Estimated by a model fitted to DFT

| Formula | Method | Remark | Work of separation [J/m2] |
|---|---|---|---|
| Fm-3m Rb2Se(111) on Cmc21 Sr2Nb2O7(010) | estimated r2SCAN+rVV10 | - | 0.34 |
| P63/mmc Co(0001) on P6422 TaSi2(0001) | estimated r2SCAN+rVV10 | - | 4.52 |
| Y4C5 (010) on top of MgB4 (100) | estimated r2SCAN+rVV10 | this method failed a lab check: work of separation | 2.37 |
| RbHoS2 (10-14) on top of InSb (111)A | estimated r2SCAN+rVV10 | - | 0.6 |
| Ca3Ti2O7 (100) on top of BiO2 (100) | estimated r2SCAN+rVV10 | - | 0.84 |
| MgB2 (10-10) on top of AlNbO4 (001) | estimated r2SCAN+rVV10 | this method failed a lab check: work of separation | 1.57 |
| Ni (111) on top of LaBO3 (100) | estimated r2SCAN+rVV10 | this method failed a lab check: work of separation | 1.33 |
| Fm-3m Al(100) on I4/mmm La2BiO2(101) | estimated r2SCAN+rVV10 | - | 1.16 |
| KPrTe2 (10-14) on top of ZnGeAs2 (110) | estimated r2SCAN+rVV10 | - | 0.47 |
| Na (100) on top of TaS2 (0001) | estimated r2SCAN+rVV10 | - | 1.46 |
| LiTl (110) on top of PrOCl (001) | estimated r2SCAN+rVV10 | this method failed a lab check: work of separation | 0.34 |
| TaP (001) on top of Pt (110) | estimated r2SCAN+rVV10 | - | 5.63 |
| P63/mmc WS2(0001) on Fm-3m ZrO2(111) | estimated r2SCAN+rVV10 | - | 0.34 |
| WB2 (0001) on top of CoSn2 (101) | estimated r2SCAN+rVV10 | - | 3.46 |
| Ti2C (100) on top of ZrGe2 (010) | estimated r2SCAN+rVV10 | - | 2.9 |
| Co2FeAl (110) on top of CoS2 (100) | estimated r2SCAN+rVV10 | - | 2.43 |
| Pt3Ge (112) on top of Pd2B (101) | estimated r2SCAN+rVV10 | - | 3.11 |
| Tc (0001) on top of ZrMo2O8 (11-1) | estimated r2SCAN+rVV10 | this method failed a lab check: work of separation | 2.01 |
| Sr (10-11) on top of Cu3Al (001) | estimated r2SCAN+rVV10 | - | 2.01 |
| Ti5Se4 (110) on top of HfC (100) | estimated r2SCAN+rVV10 | - | 1.49 |
| Fm-3m Co(110) on Pnma PdSi(011) | estimated r2SCAN+rVV10 | - | 3.57 |
| Ar (110) on top of hexagonal GaN (11-20) | estimated r2SCAN+rVV10 | - | 0.16 |
| CuS (0001) on top of GaP (111)A | estimated r2SCAN+rVV10 | this method failed a lab check: work of separation | 1.15 |
| SiS2 (010) on top of Si (110) | estimated r2SCAN+rVV10 | - | 0.21 |
| Fd-3m LuRh2(100) on Pm-3n Nb3Sn(100) | estimated r2SCAN+rVV10 | - | 4.89 |
| C2/m TaAs2(20-1) on P6/mmm SrPd5(10-10) | estimated r2SCAN+rVV10 | - | 2.83 |
| BaMgF4 (010) on top of CaB2O4 (001) | estimated r2SCAN+rVV10 | - | 0.52 |
| P63/mmc Tm(0001) on Cmcm VB(001) | estimated r2SCAN+rVV10 | - | 3.91 |
| tetragonal YSi2 (103) on top of TiO2 (100) [P4_2/mnm] | estimated r2SCAN+rVV10 | this method failed a lab check: work of separation | 0.89 |
| Tb (10-11) on top of Al (100) | estimated r2SCAN+rVV10 | - | 2.51 |
| MgAu (110) on top of cubic LaAlO3 (110) | estimated r2SCAN+rVV10 | this method failed a lab check: work of separation | 1.1 |
| C2/m Ni3Sn4(001) on Fd-3m LaPt2(100) | estimated r2SCAN+rVV10 | - | 2.54 |